Machine-learning estimates, not calculations

* α-quartz SiO2, Lu_Si substitutional defect as a nearest neighbour of Li at a site normally held by Si: surrogate HSE06 reaction energy gain for Li_Si(0) + Lu_Si(-1) → Li_Si–Lu_Si(-1) 2.69 eV
* InGaZnO4 (P2/m), Si occupying one Zn site as a nearest neighbour of a single Ti atom replacing Ga, an ordered alloy: ML-estimated HSE06 binding energy at E_F = mid-gap -0.51 eV
* bixbyite In2O3 (Ia-3), W on In's site next to interstitial Co: ML-HSE06 fixed-charge binding energy for W_In(+3) + Co_i(+1) + e⁻ → W_In–Co_i(+3) -0.74 eV
* monoclinic HfO2, Br_O-V_Hf pair: ML-predicted HSE06 E_B (neutral) 6.84 eV
* alpha-Al2O3 (R-3c), nearest-neighbour configuration of the Li_Al substitutional defect and Zn at a site normally held by Al: surrogate HSE06 binding energy (positive if they attract) (Fermi level at the conduction band's bottom) -0.94 eV
* silicon, interstitial C atom and Sc on the Si sublattice side by side: ML-predicted HSE06 reaction energy gain for Sc_Si(-1) + C_i(0) → Sc_Si–C_i(-1) 0.96 eV
* BN (F-43m), Na_B-Na_i complex: ML-estimated HSE06 reaction energy gain for Na_B(-1) + Na_i(+1) → Na_B–Na_i(0) 1.91 eV
* hexagonal GaN, one B atom in place of a host Ga atom with Nb occupying one Ga site as its nearest neighbour: surrogate HSE06 fixed-charge binding energy (q = 0) 0.3 eV
* 4H-SiC, Pt in place of one Si atom paired with a C atom at an interstitial site: surrogate HSE06 binding energy (positive if they attract) (Pt_Si(-1) + C_i(+1) → Pt_Si–C_i(0)) 2.61 eV
* wurtzite ZnO, F atom at an interstitial site beside Na on the Zn site: surrogate HSE06 binding energy (positive if they attract) (Na_Zn(-1) + F_i(+1) → Na_Zn–F_i(0)) 1.14 eV
* sphalerite (ZnS), Ga at a site normally held by Zn next to an extra Na atom between lattice sites: ML-estimated HSE06 binding energy (positive if they attract) (Fermi level at the conduction band's bottom) 0.72 eV
* rhombohedral LaAlO3, single Ca atom replacing Al directly beside an extra Cu atom between lattice sites: ML-HSE06 complex binding energy, Ca_Al(0) + Cu_i(+2) → Ca_Al–Cu_i(+2) 0.64 eV
* beta-Ga2O3 (C2/m), Re_Ga-Zn_Ga pair: ML-estimated HSE06 fixed-charge binding energy (q = +3) 1.55 eV
* β-Si3N4, complex of carbon substituting for nitrogen and manganese replacing a silicon atom: surrogate HSE06 binding energy (positive if they attract) (C_N(+1) + Mn_Si(+1) → C_N–Mn_Si(+2)) -0.28 eV
* zircon, ZrSiO4, F_i interstitial beside B replacing a Zr atom: surrogate HSE06 binding energy (positive if they attract) (between neutral defects) 2.02 eV
* cuprite Cu2O, Sn on the Cu site next to an extra, interstitial O atom: ML-predicted HSE06 charge-conserving binding energy for Sn_Cu(+1) + O_i(-1) → Sn_Cu–O_i(0) 1.03 eV